Calculated results with some random noise added

Q: What does approximate HSE06 give for Sr substituting for Hf next to Ta at a Hf site in HfO2 in Pca21 (remark: the host may rearrange around Sr_Hf–Ta_Hf(+2); the host may rearrange around Sr_Hf–Ta_Hf(+1))?
A: The ε(+2/+1) referenced to the valence band edge is 0.15 eV.